Rough figures, taken from calculations and perturbed at random.

For the interface of KTaO3 with SrSnO3 grown on SrSnO3(001), the Ev(KTaO3) - Ev(SrSnO3) at the approximate dielectric-dependent hybrid + SOC level of theory is about 0.2 eV.
Evaluating the Ev(ZnSnP2) - Ev(DyNiSb) for I-42d ZnSnP2(110) on F-43m DyNiSb(110) (remark: 4f levels left out) with approximate r²SCAN+rVV10 with HSE06 band edges gives -0.94 eV.
Turning to a magnesium–oxygen defect pair (Mg_Si–O_N) in β-Si3N4, the approximate DFT-r2SCAN binding energy (energy cost of separating the pair) for Mg_Si⁻ + O_N⁺ → (Mg_Si–O_N)⁰ amounts to about 1.3 eV.
Entry for the 2D heterostructure LaOBr/MoSe2 (remark: this method failed a lab check: barrier for holes): approximate r²SCAN+rVV10 with HSE06 band edges Ev(MoSe2) - Ev(LaOBr) = 2.65 eV.
What does approximate DFT-HSE06 give for the metastable donor ionization energy (+/0) of a fluorine–oxygen defect pair (F_O–O_N) in sinoite (Si2N2O)? 5.03 eV.
Checked the approximate r²SCAN with HSE06 band edges p-type barrier height for PtSi/AlAs(001) (remark: this method failed a lab check: a barrier's change between two contacts on one III–V crystal; this method failed a lab check: a barrier's change between two nitrides or other such compounds on Si or Ge) and got about 1.4 eV.
Based on approximate r²SCAN+rVV10 with HSE06 band edges, the Ev(MoS2) - Ev(CdTe) for a MoS2(0001) (P6_3/mmc)/CdTe(111)B (F-43m) stack is estimated at -0.59 eV.
Our approximate DFT-HSE06 estimate of the E_seg (relative to bulk Si0.5Ge0.5) for S replacing Ge or Si at the interface between Si0.5Ge0.5 and the Si(110) substrate (impurity sheet density 1.19×10¹⁴ cm⁻²) (remark: the alloy is an ordered stand-in) is 0.11 eV.
What does approximate DFT-HSE06 give for the metastable (2+/+) level's depth below the conduction band minimum of a carbon–fluorine defect pair (C_O–F_O) in monoclinic HfO2 (P2_1/c)? 3.1 eV.
Next is a ZrO2(001) (P4_2/nmc)/BiOI(001) (P4/nmm) stack, where approximate r²SCAN+rVV10 with HSE06 band edges puts the Ec(ZrO2) - Ec(BiOI) at about 1.77 eV.
System: sulfur diffusing interstitially in HfO2 (Pca2_1, polar orthorhombic, q = -2); functional: approximate DFT-r2SCAN; barrier to migration in the [0 0 1] direction: 0.88 eV.
Turning to a Σ9(221) grain boundary in Ir with S in hole 1 and S in hole 2, the approximate r²SCAN (VASP, on a learned potential's structure, coarse mesh) segregation energy per defect amounts to -2.42 eV.
Checked the approximate DFT-HSE06 dopant energy in bulk In0.5Al0.5As relative to bulk InP for Mg_Al or Mg_In at the In0.5Al0.5As/InP(001) interface (impurity sheet density 1.43×10¹⁴ cm⁻²) and got about -0.05 eV.
For the binding energy (energy cost of separating the pair) for neutral pair from neutral constituents for an arsenic–chlorine defect pair (As_Si–Cl_i) in c-Si, the approximate DFT-HSE06 value is about 0.7 eV.
